Surrogate-model predictions

{"compound": "low quartz (SiO2)", "system": "H(i)–K(Si)", "method": "ML-estimated HSE06 hybrid DFT", "pair binding energy (positive means attraction) for K(Si)[2-] + H(i)[+] ⇌ (K(Si)-H(i))[-] [eV]": 4.06}
{"compound": "CuAu-I ordered In0.5Ga0.5As", "system": "Zn(In)–Fe(In), alloy with ordered site occupancy", "method": "surrogate HSE06 hybrid DFT", "pair binding energy (positive means attraction) for neutral pair from neutral constituents [eV]": 0.11}
{"compound": "wurtzite BeO", "system": "P(O)–Li(Be)", "method": "ML-estimated HSE06 hybrid DFT", "pair binding energy (positive means attraction) for Li(Be)[0] + P(O)[3+] ⇌ (Li(Be)-P(O))[3+] [eV]": 3.5}
{"compound": "Si", "system": "Cr(i)–Cl(i)", "method": "ML-estimated HSE06 hybrid DFT", "pair binding energy (positive means attraction) for Cl(i)[+] + Cr(i)[+] ⇌ (Cl(i)-Cr(i))[2+] [eV]": 0.14}
{"compound": "AlN", "system": "B(Al)–As(Al)", "method": "ML-HSE06 hybrid DFT", "pair binding energy (positive means attraction) for As(Al)[0] + B(Al)[0] ⇌ (As(Al)-B(Al))[0] [eV]": 0.56}
{"compound": "beta-Si3N4", "system": "Mg(Si)–Fe(Si)", "method": "ML-predicted HSE06 hybrid DFT", "pair binding energy (positive means attraction) for Fe(Si)[+] + Mg(Si)[0] ⇌ (Fe(Si)-Mg(Si))[+] [eV]": 0.9}
{"compound": "c-In2O3", "system": "Li(i)–Hf(In)", "method": "ML-predicted HSE06 hybrid DFT", "pair binding energy (positive means attraction) for Hf(In)[+] + Li(i)[+] ⇌ (Hf(In)-Li(i))[2+] [eV]": -0.34}
{"compound": "monoclinic ZrO2", "system": "Ni(i)–K(Zr)", "method": "ML-estimated HSE06 hybrid DFT", "pair binding energy (positive means attraction) for K(Zr)[-] + Ni(i)[2+] ⇌ (K(Zr)-Ni(i))[+] [eV]": 1.14}
{"compound": "3C-SiC", "space_group": "F-43m, no. 216", "system": "Co(i)–Mg(C)", "method": "ML-predicted HSE06 hybrid DFT", "pair binding energy (positive means attraction) for Mg(C)[-] + Co(i)[+] ⇌ (Mg(C)-Co(i))[0] [eV]": 2.06}
{"compound": "α-Al2O3", "space_group": "R-3c, no. 167", "system": "Ti(Al)–B(Al)", "method": "ML-predicted HSE06 hybrid DFT", "pair binding energy (positive means attraction) for B(Al)[0] + Ti(Al)[-] ⇌ (B(Al)-Ti(Al))[-] [eV]": 0.63}
{"compound": "cubic diamond (C)", "system": "Cu(i)–Ga(C)", "method": "ML-estimated HSE06 hybrid DFT", "pair binding energy (positive means attraction) for Fermi level in the middle of the gap [eV]": 1.64}
{"compound": "monoclinic HfO2", "space_group": "P21/c, no. 14", "system": "O(i)–Cd(Hf)", "method": "surrogate HSE06 hybrid DFT", "pair binding energy (positive means attraction) for Fermi level in the middle of the gap [eV]": -0.35}